Surrogate-model predictions

zinc-blende AlAs (F-43m), Sb occupying one Al site as a nearest neighbour of the Hf-on-Al substitution | surrogate HSE06 | binding energy (positive if they attract) (Hf_Al(+1) + Sb_Al(+1) → Hf_Al–Sb_Al(+2)): -0.22 eV
C (Fd-3m), complex of Ge at a C site and Y substituting for C | estimated HSE06 | pair binding energy for a Fermi level at mid-gap: 0.22 eV
Si-I, nearest-neighbor pair of Ti replacing a Si atom and N on the Si site | surrogate HSE06 | energy gain upon N_Si(-1) + Ti_Si(0) → N_Si–Ti_Si(-1): 1.17 eV
monoclinic ZrO2 (P21/c), Cu on Zr's site next to interstitial Ni | ML-estimated HSE06 | binding energy (positive if they attract) (Cu_Zr(-3) + Ni_i(0) → Cu_Zr–Ni_i(-3)): 1.26 eV
HfO2 (Pca21), Y on Hf's site next to interstitial F | ML-HSE06 | pair binding energy at total charge 0: 0.88 eV
Hf0.5Zr0.5O2 in hafnia's polar orthorhombic form, with Hf and Zr in alternate (001) planes, Ca on Zr's site next to Y on Zr's site | estimated HSE06 | complex binding energy for total charge -1: 0.26 eV
corundum (Al2O3), Hf at a site normally held by Al and a single Fe atom replacing Al side by side | estimated HSE06 | binding energy with the Fermi level at the valence band's top: -0.8 eV
zinc-blende SiGe (F-43m), one Bi atom in place of a host Si atom paired with O at an interstitial site at nearest-neighbour distance, an ordered alloy | ML-predicted HSE06 | binding energy (attraction positive) for Bi_Si(-1) + O_i(0) → Bi_Si–O_i(-1): 0.06 eV
rhombohedral LaAlO3, substitutional B on the Al site next to a single Zr atom replacing La | ML-estimated HSE06 | binding energy (positive if they attract) (B_Al(+1) + Zr_La(+1) → B_Al–Zr_La(+2)): 0.13 eV
zinc-blende GaSb, Se occupying one Sb site and one P atom in place of a host Ga atom side by side | surrogate HSE06 | binding energy (positive if they attract) (between neutral defects): 0.69 eV
3C-SiC, complex of O replacing a C atom and a Be interstitial | ML-predicted HSE06 | neutral-state association energy: 1.53 eV
wurtzite GaN (P63mc), complex of one Ca atom in place of a host Ga atom and an interstitial Mn atom at nearest-neighbour separation | ML-predicted HSE06 | binding energy (Fermi level at mid-gap): 1.49 eV
bixbyite Y2O3, F on O's site next to Li on Y's site | surrogate HSE06 | neutral complex dissociation energy: 4.76 eV
bixbyite In2O3, calcium atom occupying an indium site next to iron in place of one indium atom | estimated HSE06 | charge-conserving binding energy for Ca_In(0) + Fe_In(0) → Ca_In–Fe_In(0): 0.61 eV
Si2N2O (Cmc21), Ge at a site normally held by Si paired with the Mn interstitial at nearest-neighbour distance | surrogate HSE06 | association energy for Ge_Si(0) + Mn_i(+1) → Ge_Si–Mn_i(+1): 0.57 eV
wurtzite AlN (P63mc), Zn at an Al site beside As in place of one N atom | surrogate HSE06 | binding energy (positive if they attract) (between neutral defects): 1.63 eV
β-Ga2O3, extra O atom between lattice sites and the Sr-on-Ga substitution on neighbouring sites | estimated HSE06 | binding energy (positive if they attract) (between neutral defects): 1.59 eV
2H-WSe2, nearest-neighbour pair of the Ba_W substitutional defect and F at a site normally held by Se | surrogate HSE06 | binding energy (positive if they attract) (Ba_W(-2) + F_Se(+1) → Ba_W–F_Se(-1)): 2.4 eV
hexagonal La2O3 (P-3m1), complex of indium replacing a lanthanum atom and titanium on the lanthanum site | surrogate HSE06 | charge-conserving binding energy for In_La(0) + Ti_La(0) → In_La–Ti_La(0): 0.16 eV
fluorite CaF2, Mg on Ca's site next to interstitial F | ML-predicted HSE06 | equilibrium binding energy at the conduction band's bottom: 0.05 eV
α-quartz SiO2 (P3221), As on Si's site next to B on Si's site | estimated HSE06 | pair binding energy at total charge -2: -0.58 eV
HfSiO4 (I41/amd), F on O's site next to Si on Hf's site | surrogate HSE06 | Fermi-level-dependent binding energy at the valence band's top: -0.07 eV
hexagonal GeO2, 1NN complex of a single Fe atom replacing Ge with an interstitial Fe atom | estimated HSE06 | energy released by the reaction Fe_Ge(-1) + Fe_i(0) → Fe_Ge–Fe_i(-1): 0.59 eV
wurtzite ZnO (P63mc), Ba on Zn's site next to Ga on Zn's site | ML-predicted HSE06 | binding energy (positive if they attract) (Fermi level at the conduction band's bottom): 0.09 eV
cubic Sc2O3 (Ia-3), F at an O site next to Hf substituting for Sc | estimated HSE06 | stabilization energy of the pair in F_O(+1) + Hf_Sc(+1) → F_O–Hf_Sc(+2): -0.36 eV
zinc-blende InP (F-43m), complex of Be on the In site and a Ti atom occupying an In site | estimated HSE06 | complex binding energy, Be_In(-1) + Ti_In(0) → Be_In–Ti_In(-1): 0.01 eV
wurtzite BeO, C replacing an O atom paired with a Si atom occupying a Be site | ML-predicted HSE06 | Fermi-level-dependent binding energy at mid-gap: 4.6 eV
zinc-blende GaAs, single As atom replacing Ga and an interstitial Li atom side by side | ML-predicted HSE06 | defect-pair binding energy for As_Ga(+2) + Li_i(+1) → As_Ga–Li_i(+3): -0.71 eV
fluorite CeO2, C_O-Li_Ce complex | ML-predicted HSE06 | association energy for C_O(+6) + Li_Ce(-3) → C_O–Li_Ce(+3): 4.47 eV
bulk 2H-MoS2, La on Mo's site next to Te on S's site | ML-predicted HSE06 | E_B (neutral): 0.26 eV
β-Si3N4, substitutional Br on the N site adjacent to Sr occupying one Si site | estimated HSE06 | binding energy of the pair in charge state +1: 2.47 eV
zinc-blende CdTe, H_i-Li_i complex | ML-predicted HSE06 | binding energy (Fermi level at mid-gap): -0.21 eV